# Neural-network predictions for materials that may not exist

| Compound | Theory | Remark | Result |
|---|---|---|---|
| orthorhombic P(010)/hexagonal AlN(10-10) interface | ML-r²SCAN+rVV10 with HSE06 band edges | - | ΔEv (P relative to AlN) 2.57 eV |
| tetragonal PrOCl(001)/tetragonal SnO2(100) interface | ML-r²SCAN+rVV10 with HSE06 band edges | 4f levels left out | ΔEv (PrOCl relative to SnO2) 0.89 eV |
| cubic CdS(110)/tetragonal CuGaS2(101) interface | ML-r²SCAN+rVV10 with HSE06 band edges | - | ΔEv (CdS relative to CuGaS2) -0.91 eV |
| cubic SiC2N4(110)/rhombohedral RbErS2(10-14) interface | ML-r²SCAN+rVV10 with HSE06 band edges | 4f levels left out | ΔEv (SiC2N4 relative to RbErS2) -1.68 eV |
| trigonal BaMg2Sb2(0001)/anosovite-type Ta3N5(001) interface | ML-r²SCAN+rVV10 with HSE06 band edges | - | ΔEv (BaMg2Sb2 relative to Ta3N5) 1.60 eV |
| Imma Zn2SnO4(100) [spinel (110)] on Imma SiB3(010) | ML-r²SCAN+rVV10 with HSE06 band edges | - | ΔEv (Zn2SnO4 relative to SiB3) -1.76 eV |
| trigonal Er2O2Se(01-11)/orthorhombic BiVO4(010) interface | ML-r²SCAN+rVV10 with HSE06 band edges | 4f levels left out | ΔEv (Er2O2Se relative to BiVO4) 2.52 eV |
| zircon-type HfSiO4(110)/α-Li2O(111) interface | ML-r²SCAN+rVV10 with HSE06 band edges | - | ΔEv (HfSiO4 relative to Li2O) -2.86 eV |
| orthorhombic AlInN2(110) [wurtzite (10-10)]/rhombohedral LaSb5O12(10-14) interface | ML-r²SCAN+rVV10 with HSE06 band edges | - | ΔEv (AlInN2 relative to LaSb5O12) 1.58 eV |
| cubic Ca3BiN(100)/SiO2(001) [I-42d] interface | ML-r²SCAN+rVV10 with HSE06 band edges | - | ΔEv (Ca3BiN relative to SiO2) 5.80 eV |
| tetragonal Cu2ZnGeSe4(101)/TaRuP(110) [F-43m] interface, fit 2 | ML-r²SCAN+rVV10 with HSE06 band edges | - | ΔEv (Cu2ZnGeSe4 relative to TaRuP) -0.05 eV |
| cubic Cu3TaSe4(100)/hexagonal MoTe2(0001) interface | ML-r²SCAN+rVV10 with HSE06 band edges | - | ΔEv (Cu3TaSe4 relative to MoTe2) 0.06 eV |
| P-6m2 InSe(0001) on C2/m As2Te3(201) | ML-r²SCAN+rVV10 with HSE06 band edges | - | ΔEv (InSe relative to As2Te3) -0.57 eV |
| orthorhombic CsS(101)/cubic AlP(100) interface | ML-r²SCAN+rVV10 with HSE06 band edges | - | ΔEv (CsS relative to AlP) -0.10 eV |
| orthorhombic YAlO3(100)/cubic C(100) interface | ML-r²SCAN+rVV10 with HSE06 band edges | - | ΔEv (YAlO3 relative to C) -2.96 eV |
| F-43m CdTe(110) on Pm-3m SrTiO3(100) | ML-r²SCAN+rVV10 with HSE06 band edges | - | ΔEv (CdTe relative to SrTiO3) 2.19 eV |
| hexagonal WSe2(0001)/tetragonal CsAgO(110) interface | ML-r²SCAN+rVV10 with HSE06 band edges | - | ΔEv (WSe2 relative to CsAgO) -0.23 eV |
| cubic ZrO2(110)/sillenite-type Bi12SiO20(100) interface | ML-r²SCAN+rVV10 with HSE06 band edges | - | ΔEv (ZrO2 relative to Bi12SiO20) -0.44 eV |
| Fm-3m HfO2(111) on R-3m Ge4As2Te7(0001) | ML-r²SCAN+rVV10 with HSE06 band edges | - | ΔEv (HfO2 relative to Ge4As2Te7) -3.23 eV |
| cubic BaSnO3(100)/tetragonal Sr4As2O(001) interface, fit 3 | ML-r²SCAN+rVV10 with HSE06 band edges | - | ΔEv (BaSnO3 relative to Sr4As2O) -3.00 eV |
| R-3 CaPtF6(01-12) on R-3m KSmS2(10-14) | ML-r²SCAN+rVV10 with HSE06 band edges | 4f levels left out | ΔEv (CaPtF6 relative to KSmS2) -2.98 eV |
| cubic InP(110)/orthorhombic RuSb2(110) interface | ML-r²SCAN+rVV10 with HSE06 band edges | - | ΔEv (InP relative to RuSb2) -0.30 eV |
| cubic NaCl(110)/tetragonal CuAlS2(101) interface | ML-r²SCAN+rVV10 with HSE06 band edges | - | ΔEv (NaCl relative to CuAlS2) -3.35 eV |
| monoclinic ZnSiO3(110)/cubic Si(100) interface, fit 3 | ML-r²SCAN+rVV10 with HSE06 band edges | - | ΔEv (ZnSiO3 relative to Si) -3.58 eV |
| tetragonal CaHI(001)/cubic NaBr(110) interface, fit 2 | ML-r²SCAN+rVV10 with HSE06 band edges | - | ΔEv (CaHI relative to NaBr) 0.34 eV |
| Pbcm PbO(100) on Cmc21 Si2N2O(110) | ML-r²SCAN+rVV10 with HSE06 band edges | - | ΔEv (PbO relative to Si2N2O) 0.54 eV |
| P212121 Ag2GeO3(001) on P3221 SiO2(01-11) | ML-r²SCAN+rVV10 with HSE06 band edges | - | ΔEv (Ag2GeO3 relative to SiO2) 2.65 eV |
| cubic PbS(100)/cubic BAs(110) interface | ML-r²SCAN+rVV10 with HSE06 band edges | - | ΔEv (PbS relative to BAs) 0.19 eV |
| trigonal CaZn2As2(0001)/monoclinic BiVO4(010) interface | ML-r²SCAN+rVV10 with HSE06 band edges | - | ΔEv (CaZn2As2 relative to BiVO4) 2.98 eV |
| I-42d CuAlSe2(103) on Fm-3m NaF(100) | ML-r²SCAN+rVV10 with HSE06 band edges | - | ΔEv (CuAlSe2 relative to NaF) 3.58 eV |
| cubic PbTe(100)/rhombohedral LiNbO3(11-20) interface | ML-r²SCAN+rVV10 with HSE06 band edges | - | ΔEv (PbTe relative to LiNbO3) 3.78 eV |
| trigonal CaMg2Sb2(0001)/tetragonal Pb2ZrTiO6(110) [perovskite (100)] interface | ML-r²SCAN+rVV10 with HSE06 band edges | - | ΔEv (CaMg2Sb2 relative to Pb2ZrTiO6) 3.04 eV |